Estimates for ideal, clean interfaces

Formula & Functional & Remark & Result \\
\hline
C2/m Ta2Te3(20-1) on P42/nmc HfO2(100) & estimated r²SCAN+rVV10 & this method failed a lab check: work of separation & work of separation per unit area 0.4 J/m2 \\
Th(111)/PtGe₂(010) & estimated r²SCAN+rVV10 & - & work of separation per unit area 2.73 J/m2 \\
Sn(100)/CuAl₂(211) & estimated r²SCAN+rVV10 & - & work of separation per unit area 1.44 J/m2 \\
Nb₄N₅(100)/MoGe₂(001) & estimated r²SCAN+rVV10 & - & work of separation per unit area 2.48 J/m2 \\
P6/mmm VB2(10-12) on P42/nmc HfO2(100) & estimated r²SCAN+rVV10 & this method failed a lab check: work of separation & work of separation per unit area 2.1 J/m2 \\
film of Cd(0001) on HfSi₂(101) & estimated r²SCAN+rVV10 & this method has passed no lab check, and failed one on pairs that react & interface separation energy 1.48 J/m2 \\
Co₂MnAl(100)/GaP(100) & estimated r²SCAN+rVV10 & this method failed a lab check: work of separation & work of separation per unit area 3.13 J/m2 \\
TiRe(110)/InOF(101) & estimated r²SCAN+rVV10 & this method failed a lab check: work of separation & work of separation per unit area 2.74 J/m2 \\
NbGe₂(10-11)/YTaO₄(001) & estimated r²SCAN+rVV10 & this method failed a lab check: work of separation & work of separation per unit area 1.14 J/m2 \\
SrMg(110)/Ba₂ZnAs₂(110) & estimated r²SCAN+rVV10 & this method failed a lab check: work of separation & work of separation per unit area 0.78 J/m2 \\
V₂C(010)/TlSbTe₂(0001) & estimated r²SCAN+rVV10 & this method failed a lab check: work of separation & work of separation per unit area 1.18 J/m2 \\
YB₂(10-11)/PbTe(100) & estimated r²SCAN+rVV10 & this method failed a lab check: work of separation & work of separation per unit area 1.43 J/m2 \\
Cs(110)/Ge(111) & estimated r²SCAN+rVV10 & this method failed a lab check: work of separation & work of separation per unit area 1.03 J/m2 \\
TaRu(111)/NbRu(111) & estimated r²SCAN+rVV10 & - & work of separation per unit area 6.15 J/m2 \\
Nb₃S₄(10-10)/RhSi(110) & estimated r²SCAN+rVV10 & - & work of separation per unit area 1.78 J/m2 \\
IrO₂(100)/PbSe(110) & estimated r²SCAN+rVV10 & this method failed a lab check: work of separation & work of separation per unit area 1.85 J/m2 \\
NbAu₂(11-20)/Hf₂Si(101) & estimated r²SCAN+rVV10 & - & work of separation per unit area 3.76 J/m2 \\
OsAl₂(001)/RbHoSe₂(11-20) & estimated r²SCAN+rVV10 & - & work of separation per unit area 0.98 J/m2 \\
ZnPtF₆(01-12)/BiGaO₃(100) & estimated r²SCAN+rVV10 & - & work of separation per unit area 0.67 J/m2 \\
rock-salt NbN(100)/ThOTe(001) & estimated r²SCAN+rVV10 & this method failed a lab check: work of separation & work of separation per unit area 0.76 J/m2 \\
Pmmn Cu3Al(100) on C2/m TaSb2(001) & estimated r²SCAN+rVV10 & - & work of separation per unit area 2.75 J/m2 \\
film of Ti(0001) on rutile-type SiO₂(100) & estimated r²SCAN+rVV10 & this method failed a lab check: a work of adhesion's change between two substrates & interface separation energy 2.23 J/m2 \\
Cu₂ZnSnS₄(100)/Cs₂S(100) & estimated r²SCAN+rVV10 & - & work of separation per unit area 0.58 J/m2 \\
ThGe(100)/Na₃As(0001) & estimated r²SCAN+rVV10 & this method failed a lab check: work of separation & work of separation per unit area 0.67 J/m2 \\